Estimates, from a fitted model

# ML-estimated elastic constant C12 [gigapascals]; ML-estimated indentation hardness [gigapascals]; ML-estimated linear coefficient of thermal expansion [×10⁻⁶ K⁻¹]; ML-estimated Hill shear modulus [GPa]
Ce0.96Ba0.04B6 = 15.5 30.7 6.0 118
Nd0.75Sm0.25 = 24.1 0.54 12.7 17.2
K2PdBr6 (potassium hexabromopalladate(IV)) = 13.3 0.79 41.2 6.7
Cu2IrO4 = 145 6.9 6.5 41.5
Hg0.99Au0.01 = 32.8 0.347 35.9 6.0
W2HoB2N = 150 19.7 5.9 152
AlCu3 = 117 3.04 16.2 44.8
SeF6 = 3.35 0.95 35.3 4.27
Sr0.94Pr0.06 = 10.7 0.397 23.1 5.8
Cd3Yb = 34.0 1.60 21.3 24.8
Pr21Mn8Sb7C12 = 40.7 5.1 11.0 40.5
Hf0.16Mg0.84 = 25.6 1.85 17.9 27.6
YbGe3 = 37.1 2.89 16.1 45.1
In5NiPr = 36.9 2.24 16.7 34.9
Zn3BeO4 = 125 6.6 6.1 61
Cu0.94Co0.06 = 119 3.36 16.6 52
Co0.8Mn0.2Si = 120 11.7 10.5 113
Fe0.19Mg0.81 = 31.3 2.14 20.1 28.4
Ta5SiB2 = 131 23.3 6.9 170
SnC (tin carbide) = 97 13.2 4.3 97
Hf0.6Y0.4O1.909 (Fm-3m) = 93 12.6 7.7 101
AlCl2 (aluminum dichloride) = 8.2 0.96 26.7 5.6
LuB2Ru2O = 159 15.4 7.3 106
Gd2Zr2Nb3Ga3O19 = 123 9.3 6.1 68
Sr2Cd4Ge3 = 24.3 2.65 18.3 31.6
Ba(HSe)2 = 15.1 0.99 19.3 8.8
Al0.8Co6.32W0.704B0.176 (Pm-3m) = 164 5.7 11.1 90
B2F = 30.3 12.6 16.5 32.8
Li0.96Na0.04Cl = 21.4 0.355 44.7 20.5
HfSiNi2 = 151 7.4 10.8 77